ML-r²SCAN gives IrV2Se6 (space group Immm) a bulk modulus of 42.7 GPa.

ML-r²SCAN+U predicts that MgGa4O8 (space group C2/m) has a bulk modulus of 146 GPa.

ML-r²SCAN gives Ti2RuLa (space group P4/nmm) a bulk modulus of 66 GPa.

ML-r²SCAN gives Sc15SiMo4As6C5 (space group I4/mmm) a bulk modulus of 122 GPa.

ML-r²SCAN gives Mo3Pt2N (space group P4132) a bulk modulus of 321 GPa.

ML-r²SCAN predicts that BaIn2Sn2 (space group I4/mmm) has a bulk modulus of 40.5 GPa.

ML-r²SCAN predicts that Hf4ZnC3 (space group P6_3/mmc) has a bulk modulus of 172 GPa.

ML-r²SCAN+rVV10 predicts that LiMgPdGa (space group F-43m) has a bulk modulus of 88 GPa.